A fitted model's guesses for real and hypothetical materials:

When SnNb2O6 [P-31m] is calculated with ML-r²SCAN, the κL (avg., isotopically pure, 300 K, r2SCAN-BTE) is 1.86 W/(m·K).

We ran ML-r2SCAN+rVV10 on Cs2SrCaI6 [P63/mmc] and found that its estimated bandgap energy is 4.17 eV.

When Fe3WO6 [R-3] is calculated with ML-HSE06, on the structure from r2SCAN+U, the high-frequency dielectric constant ε∞ is 6.38.

When CaAl3 [I4/mmm] is calculated with ML-r²SCAN (remark: without LO-TO splitting), the top zone-centre optical mode is 333 1/cm.

We ran ML-r²SCAN on amorphous Co0.74B0.19Ga0.07 (remark: a learned potential made the glass) and found that its formation energy is 0.02 eV/atom.

When Ga2AsSb(110) covered by Ti3Ga is calculated with ML-r²SCAN, the γ_int is 0.37 J/m2.

When the P vacancy (V_{P}) in In8SbP7 [F-43m] is calculated with ML-r2SCAN with HSE06 band edges (remark: further charges may be stable), the transition level ε(0/−1) measured from the VBM is 0.79 eV.

We ran ML-r2SCAN with hybrid band edges on the interface between Zr0.6Er0.4O1.8 and GaAs (remark: a learned potential made the glass; this method failed a lab check; 4f levels left out) and found that its ΔEc (Zr0.6Er0.4O1.8 minus GaAs) is 1.77 eV.

When TiVPdC [P63mc] is calculated with ML-r²SCAN, the incompressibility is 196 GPa.

When amorphous S0.7Ga0.17As0.13 is calculated with an ML model of a learned potential, the ρ is 2.81 g/cm3.

We ran ML-r²SCAN on Mg2HfSi8O20(001) [I422] and found that its IP is 6.52 eV.

When I4/mcm Ta2B(001) on Fm-3m CdO(100) is calculated with ML-r2SCAN+rVV10 with HSE06 band edges (remark: this method failed a lab check), the n-type SBH is -1.07 eV.

We ran ML-r²SCAN on Mg2Pd5Bi(101) [I4/mmm] and found that its work function Φ is 4.22 eV.

When As3O(211) [Pmma] is calculated with ML-r²SCAN, the work function Φ is 4.85 eV.

We ran ML-HSE on Ni7Bi14BWO39 [P212121] and found that its estimated bandgap energy is 0.36 eV.

When SrSe(100) (Fm-3m) with a CrSi2(10-10) (P6222) overlayer is calculated with ML-r2SCAN+rVV10 (remark: this method failed a lab check), the work of interfacial separation is 1.12 J/m2.

We ran ML-HSE06 + SOC on the In0.0625Al0.125Ga0.8125N/AlxGa1−xN (x = 0.5625) heterojunction grown on In0.1875Ga0.8125N(0001) (remark: this method failed a lab check) and found that its ΔEv (In0.0625Al0.125Ga0.8125N relative to Al0.5625Ga0.4375N) is 0.20 eV.

When the (011) surface of InGa8Al7As8P8 [P1] is calculated with ML-r²SCAN, the IP is 5.49 eV.

When the (001) surface of W3Mn [P4/nmm] is calculated with ML-r²SCAN, the work function Φ is 3.92 eV.

When CoNi2Si6 [C2/c] is calculated with ML-r²SCAN, the estimated bandgap energy is 0.00 eV.

When KSc2S3 [P-3m1] is calculated with ML-r²SCAN, the incompressibility is 65 GPa.

We ran ML-r2SCAN+rVV10 with HSE06 band edges on a Cr dopant on a Sb site (Cr_{Sb}) in CdSb2F12 [P2/m] (remark: further charges may be stable) and found that its transition level ε(0/−1) measured from the VBM is 3.94 eV.

We ran ML-r2SCAN+rVV10 on Hg7H7BrAs2O [P-1] and found that its hole eff. mass is 0.82 m_0.

When BaCoNbO5 [C2/c] is calculated with ML-r2SCAN+U, the estimated bandgap energy is 1.53 eV.

When Ga4BN5 [P-4m2] (at 300 K) is calculated with ML-r²SCAN, the lattice thermal conductivity κ_pure of isotopically pure material is 67 W/(m·K).

When SrCaAu2Sb2 [P-3m1] is calculated with ML-r2SCAN+rVV10, the G-modulus is 30.7 GPa.

We ran ML-HSE on amorphous Al0.41Si0.31Ta0.28Ox (remark: a learned potential made the glass) and found that its estimated bandgap energy with band tails included is 4.95 eV.

When wakefieldite (YVO4) is calculated with ML-HSE, the high-frequency dielectric constant ε∞ is 3.76.

We ran ML-r2SCAN+rVV10 on Re(0001) on a graphite-structured C(0001) substrate (remark: this method failed a lab check) and found that its work of separation (WoS) is 0.79 J/m2.

When the (110) surface of NaZn2AlTe4 [I-4] (from the bulk band edges) is calculated with ML-r2SCAN+rVV10, the IP is 5.33 eV.

We ran ML-RPBE on the (201) surface of Y2GeAsPd2 [Cmmm] and found that its adsorption energy of atomic oxygen at the GGA-RPBE level is -1.11 eV.

When P-62m Pd2Si(0001) on R-3 ZnGeO3(0001) is calculated with ML-r2SCAN+rVV10 with HSE06 band edges (remark: this method failed a lab check), the n-type SBH is 1.05 eV.